These calculated values have been blurred a little, so none is exact

We ran approximate HSE06 on Sc on Hf's site next to Sn on Hf's site in monoclinic HfO2 and found that its binding energy of the neutral pair is 0.25 eV.